Machine-learning estimates, not calculations

{"compound": "zinc-blende Si0.5Ge0.5", "space_group": "No. 216", "system": "Zn atom occupying a Si lattice site next to a Ni atom occupying a Ge lattice site (ZnSi–NiGe), an ordered alloy", "method": "estimated HSE06", "remark": "shallow levels aren't counted", "transition level above valence band (0/-1) [eV]": 0.3}